Calculated results with some random noise added

corundum alumina, He_i migration, neutral charge state by approximate r2SCAN meta-GGA → migration barrier (in all three dimensions) 2.33 eV